A fitted model's guesses (not first-principles results)

formula; space group; system; functional; remark; result
Pb(111)–single-layer HfS2 interface; -; -; ML-r²SCAN+rVV10; -; W_ad (unrelaxed) 0.48 J/m^2
C15H13N5O2; Pc, no. 7; -; ML-r²SCAN+U; -; average electron effective mass 7.6 m_e
a-(Al2O3)0.51(B2O3)0.44(Ta2O5)0.05; -; -; ML-r²SCAN with HSE06's shift; "a learned potential made the glass; this method failed a lab check"; predicted Tauc gap 5.77 eV
In0.625Ga0.375As0.875P0.125/In0.0625Ga0.9375As on GaAs(001); -; -; ML-HSE06 + SOC; this method failed a lab check; E_c(In0.0625Ga0.9375As) - E_c(In0.625Ga0.375As0.875P0.125) 0.32 eV
Ti4Ga2N; I41/amd, no. 141; (101)-oriented surface; ML-r2SCAN; -; E_surf 2.00 J/m^2
MgGa2Al; P-3m1, no. 164; -; ML-r2SCAN; -; predicted band gap 0.00 eV
EuHAsO4; P2/c, no. 13; -; ML-HSE06; -; predicted band gap 1.70 eV
cubic NaCl(100) grown on rhombohedral CuRhO2(01-12); -; -; ML-r²SCAN+rVV10; this method failed a lab check; interface separation energy 0.65 J/m^2
Na4Y3ScO8; P-1, no. 2; (100)-oriented surface, from the bulk band edges; ML-HSE06; -; ionization energy 5.52 eV
Sr6Au2O; P21/c, no. 14; -; ML-HSE06; -; predicted band gap 0.00 eV
BeHgGe2As4; I-4, no. 82; (103)-oriented surface; ML-r2SCAN; -; E_surf 0.67 J/m^2
HfFeSi3; P3m1, no. 156; -; ML-r²SCAN, quasi-harmonic to first order; -; mean linear thermal expansion coefficient at 300 K from r2SCAN 8.0 10⁻⁶/K
CdSn2As2; R-3m, no. 166; -; ML-r2SCAN; -; predicted band gap 0.00 eV
Pm-3m BaMoO3(100) on I-42m Cu2CdSnS4(001); -; -; ML-r²SCAN+rVV10 with HSE06 band edges; this method failed a lab check; n-type Schottky barrier 0.14 eV
Zn2Ti2SnO7; P21; (10-1) surface, from the bulk band edges; ML-HSE06; -; ionization energy 6.33 eV
Na2Ra2UO2S4; P-1, no. 2; -; ML-r2SCAN; -; ΔE_f -2.24 eV atom⁻¹